Surrogate-model predictions for real and hypothetical materials

crystal & symmetry & system & method & ionization potential (IP) [eV] \\
\hline
Al$_{2}$SnS$_{4}$ & Pccn & (010) facet, from the bulk band edges & ML-DFT-HSE06 & 5.82 \\